hexagonal Ga2SeS in #187, (10-11)-oriented surface / an ML model of the study of adsorption in HSE06+D4 (starting from r2SCAN's structures) / adsorption energy of H by HSE06+D4: 0.33 eV
hexagonal Ga2Ni3Ge in #194, (11-21)-oriented surface / an ML model of the study of adsorption in HSE06 (starting from r2SCAN's structures) / adsorption energy of CO by HSE06: -1.53 eV
triclinic InTa3LiK3Si3S17 in #2, (100)-oriented surface / ML-r2SCAN / adsorption energy of O by r2SCAN: 1.59 eV
La2Sc6Sn4Te3S in R-3m, (10-17) surface / ML-BEEF-vdW, on RPBE's structures / adsorption energy of O by BEEF-vdW: -1.82 eV
orthorhombic SrK4Si3O9 in #40, (010)-oriented surface / an ML model of the study of adsorption in HSE06+D4 (starting from r2SCAN's structures) / adsorption energy of OH by HSE06+D4: 1.46 eV
hexagonal Ni3Ca2Ge in #194, (11-22)-oriented surface / ML-RPBE / adsorption energy of COOH by RPBE: -1.85 eV
monoclinic SnHf4Pt5S20 in #10, (101)-oriented surface / an ML model of the study of adsorption in HSE06+D4 (starting from r2SCAN+rVV10's structures) / adsorption energy of C by HSE06+D4: 3.87 eV
triclinic Ir2HfSc in #2, (113)-oriented surface / ML-RPBE / adsorption energy of H by RPBE: -0.70 eV